Rough figures, taken from calculations and perturbed at random.

The value we adopt for the approximate HSE06 migration barrier for 3D diffusion of C-vacancy-assisted migration of C-site Sn in diamond-cubic C (Fd-3m, -2 charge state) (remark: r2SCAN's barrier changed by -0.90 eV from the smaller supercell to the larger, so it may not be converged in the cell's size) is about 10.3 eV.
With exchange and correlation described by approximate r2SCAN, the upper bound on the 3D migration barrier for La-vacancy-assisted migration of La-site Si in hexagonal La2O3 (P-3m1, -2 charge state) (remark: The lowest form's or the saddle's largest moves, in the smaller cell and then in HSE06, add up to over 0.8 Å, so HSE06's value is less sure) is about 3.4 eV.
As for the Cl-Cl pair (Cl_Te–Cl_Te) in Cd1 Te1, the binding energy of the complex (> 0 is attractive) for Fermi level in the middle of the gap with approximate HSE06 comes out at -0.2 eV.
For the Ge-S pair (Ge_Si–S_O) in α-quartz SiO2 (P3_221) (remark: Ge_Si–S_O(+3) may not be converged; the host may rearrange around Ge_Si–S_O(+3)), approximate r2SCAN gives the trap level Et − Ev (3+/+) as -0.3 eV.
For Ga-doped Ag at 900 K, we find the approximate r2SCAN minimum segregation energy to be -0.14 eV.
What does approximate HSE06 give for the interfacial segregation energy (Si bulk reference) of Al in place of Si at the interface of GaP on Si(001) (1.69×10¹⁴ per cm²)? about -1.07 eV.
For reference, the approximate r2SCAN free energy of grain boundary segregation for Ge-doped hcp-Co at 550 K is about -0.14 eV.
What does approximate r2SCAN give for the binding energy of the complex (> 0 is attractive) for Hf_Al^{+} + V_Al^{-} → (Hf_Al-V_Al)^{0} of the Hf-vacancy pair (Hf_Al–V_Al) in alpha-Al2O3 (remark: v_Al can rearrange into a lower defect)? 1.8 eV.
For the Ga-N pair (Ga_Zr–N_O) in monoclinic ZrO2, we find the approximate PBE0 trap level Et − Ev (4+/3+) to be about 1.35 eV.
If you need the highest transition-state energy among solute hops for As-vacancy-assisted migration of As-site N in ordered zinc-blende In0.5Ga0.5As (P-4m2, +1 charge state), approximate r2SCAN gives about 2.8 eV.
System: PdTe on a 6H-SiC(0001) substrate (remark: this method failed its lab check); functional: approximate r2SCAN with HSE06 band edges; p-type SBH: 1.6 eV.
At the approximate r2SCAN level, the segregation energy from bulk Al0.5Ga0.5As for C substituting for As at the Al0.5Ga0.5As/GaAs(001) heterointerface (0.78·10¹⁴ at./cm²) is about -0.11 eV.
For a system consisting of the Ge-vacancy pair (Ge_Al–V_Al) in alpha-Al2O3 (remark: Ge_Al–v_Al(+2) can rearrange into a lower defect; the host may rearrange around Ge_Al–v_Al(+2); Ge_Al–v_Al can rearrange into a lower defect; the host may rearrange around v_Al(+1); v_Al can rearrange into a lower defect), the approximate PBE0 binding energy of the complex (> 0 is attractive) for Ge_Al^{+} + V_Al^{+} → (Ge_Al-V_Al)^{2+} is about 0.29 eV.
The binding energy of the complex (> 0 is attractive) for Be_B^{-} + N_B^{0} → (Be_B-N_B)^{-} obtained with approximate PBE0 for the Be-N pair (Be_B–N_B) in h-BN is 0.21 eV.
The approximate HSE06 data give the Em in the (0 0 1) plane for Fe migration by the interstitial mechanism in MoS2 (P63/mmc, bulk 2H, charge +1, unpaired electrons: 3) as about 0.43 eV.
For the valence-band offset (film minus the substrate) of the Si2CN4(100) [Aea2]/SrMg2Bi2(0001) [P-3m1] heterojunction, approximate r2SCAN+rVV10 with HSE06 band edges yields about -3.07 eV.
Evaluating the binding energy of the complex (> 0 is attractive) for neutral defects for the Sb-Si pair (Sb_Ge–Si_Ge) in Ge with approximate HSE06 gives about 0.15 eV.
